# A fitted model's guesses for possibly hypothetical materials (not first-principles results)

Crystal & Method & Remark & Result \\
\hline
In0.125Ga0.875As0.125Sb0.875/Al0.375Ga0.625As0.625P0.375 on a (001) GaSb substrate & ML-HSE06 + SOC & this method failed a lab check & barrier height for holes going from In0.125Ga0.875As0.125Sb0.875 to Al0.375Ga0.625As0.625P0.375 0.46 eV \\
Sn0.03125Ge0.96875/In0.3125Al0.6875As0.875P0.125 on a (001) GaAs substrate & ML-HSE06 + SOC & this method failed a lab check & barrier height for holes going from Ge0.96875Sn0.03125 to In0.3125Al0.6875As0.875P0.125 0.97 eV \\
AlAs/ZnTe on a (001) GaSb substrate & ML-HSE06 + SOC & this method failed a lab check & barrier height for holes going from AlAs to ZnTe -0.11 eV \\
AlP0.25As0.75/AlAs0.0625P0.75Sb0.1875 on a (001) In0.375Al0.625As substrate & ML-HSE06 + SOC & this method failed a lab check & barrier height for holes going from AlAs0.75P0.25 to AlAs0.0625P0.75Sb0.1875 -0.19 eV \\
Ga0.6875Al0.3125As/Al0.1875In0.8125P on a (001) GaAs substrate & ML-HSE06 + SOC & this method failed a lab check & barrier height for holes going from Al0.3125Ga0.6875As to In0.8125Al0.1875P 0.29 eV \\
In0.125Ga0.875As0.9375P0.0625/Ga0.5Al0.5As on a (001) GaAs substrate & ML-HSE06 + SOC & this method failed a lab check & barrier height for holes going from In0.125Ga0.875As0.9375P0.0625 to Al0.5Ga0.5As 0.32 eV \\
Ga0.8125In0.1875N/Ga0.4375Al0.5625N on a (10−10) ZnO substrate & ML-HSE06 + SOC & this method failed a lab check & barrier height for holes going from In0.1875Ga0.8125N to Al0.5625Ga0.4375N 0.39 eV \\
Al0.4375Ga0.5625As0.4375P0.5625/Ga0.1875In0.8125P on a (110) In0.5Ga0.5P substrate & ML-HSE06 + SOC & this method failed a lab check & barrier height for holes going from Al0.4375Ga0.5625As0.4375P0.5625 to In0.8125Ga0.1875P -0.09 eV \\